Estimates for ideal, clean interfaces

With surrogate r2SCAN+rVV10, we obtain for P6/mmm TaB2(10-11) on Fm-3m DyH2(110) a work of separation of 1.92 J/m².